Output of a DFT surrogate

With ML-r²SCAN, we obtain for Na6SbS5I (Cc) a static dielectric constant κ of 7.8. With ML-PBE0, we obtain for BaP2TeO8 (R32) a static dielectric constant κ of 15.6. With ML-r²SCAN and r²SCAN+rVV10, we obtain for La4Y8Se9N6 (P2_1) a static dielectric constant κ of 19.5. Calculations on Sr4MnZnCo2O8 (C2) with ML-r²SCAN+U and HSE06 yield a static dielectric constant κ of 15.2.